Machine-learning estimates, not calculations

Formula, Space group, Case, Functional, Result
monoclinic HfO2, -, one Co atom in an interstitial position paired with substitutional La on the Hf site at nearest-neighbour distance, ML-predicted HSE06, complex binding energy for total charge +2 1.04 eV
alpha-Al2O3, R-3c, Mo_Al-Sr_Al complex, ML-estimated HSE06, charge-conserving binding energy for Mo_Al(0) + Sr_Al(-1) → Mo_Al–Sr_Al(-1) 0.23 eV